Machine-learning estimates, not calculations

[surrogate r2SCAN+rVV10] F-43m GaAs(100) on P63mc PbI2(0001): work per unit area to separate the interface into two free surfaces = 0.24 J/m2
[surrogate r2SCAN+rVV10] hexagonal Ta₃AlC₂(0001) deposited on L12 VRh₃(111): work per unit area to separate the interface into two free surfaces = 5.66 J/m2
[surrogate r2SCAN+rVV10] orthorhombic Ta₅B₆(010) deposited on tetragonal dysprosium oxytelluride (103) (remark: this method failed a lab check: work of separation): work per unit area to separate the interface into two free surfaces = 1.62 J/m2
[surrogate r2SCAN+rVV10] cubic LaCd(110) deposited on rhombohedral magnesium titanate (011̄2) (remark: this method failed a lab check: work of separation): work per unit area to separate the interface into two free surfaces = 1.42 J/m2
[surrogate r2SCAN+rVV10] α-Tl(0001) deposited on tetragonal Hf₂Ge(112): work per unit area to separate the interface into two free surfaces = 1.87 J/m2
[surrogate r2SCAN+rVV10] Cmcm YGe3(001) on P-3m1 NiTe2(0001): work per unit area to separate the interface into two free surfaces = 1.02 J/m2
[surrogate r2SCAN+rVV10] rhombohedral PtTe(0001) deposited on tetragonal tin dioxide (100) (remark: this method failed a lab check: work of separation): work per unit area to separate the interface into two free surfaces = 0.37 J/m2
[surrogate r2SCAN+rVV10] cubic lanthanum tristannide (111) deposited on orthorhombic Ca₃SiO(110) (remark: this method failed a lab check: work of separation): work per unit area to separate the interface into two free surfaces = 1.24 J/m2
[surrogate r2SCAN+rVV10] cubic tantalum carbide (100) deposited on orthorhombic scandium digermanide (010): work per unit area to separate the interface into two free surfaces = 1.83 J/m2
[surrogate r2SCAN+rVV10] cubic LiZn(111) deposited on orthorhombic iron diphosphide (010) (remark: this method failed a lab check: work of separation): work per unit area to separate the interface into two free surfaces = 1.51 J/m2
[surrogate r2SCAN+rVV10] Pm-3m NdHg(111) on Pbcn Mo2C(010): work per unit area to separate the interface into two free surfaces = 3.28 J/m2
[surrogate r2SCAN+rVV10] hexagonal Mo₂GaC(101̄0) deposited on cubic zirconium dodecaboride (110): work per unit area to separate the interface into two free surfaces = 2.49 J/m2